At the ML-DFT (r2SCAN) level, Li12ZnNb14O42 in P1 shows an ionic permittivity of 31.
At the ML-DFT-PBEsol level, TaCoAl in F-43m shows a volume of 15 Å³ per atom.
At the ML-r²SCAN+rVV10 shifted to the HSE06 gap level, FrZn2P in Cmcm shows an onset of direct absorption at 10 per μm of 1.7 eV.
According to ML-r²SCAN with HSE06 band edges, a P-for-Se substitution (P_Se) in BaAgSeCl in P4/nmm (remark: further charges may be stable) has a transition level below conduction band (0/-1) of 1.4 eV.
According to ML-DFT (r2SCAN), TiTcRuPt in Cmcm has a cohesive energy of 6.3 eV/atom.
According to ML-r²SCAN shifted to the HSE06 gap, ZrOsH6 in R-3m has a refractive index at long wavelengths of 3.0.
At the ML-r²SCAN+rVV10 level, amorphous KBSiAlOx (K:B:Si:Al = 35:34:24:7) (remark: a learned potential made the glass) shows a mean coordination of the cations of 4.7.
According to ML-DFT (r2SCAN), Ti4MnRu3 in P4/mmm has a hydrostatic bulk modulus of 178 GPa.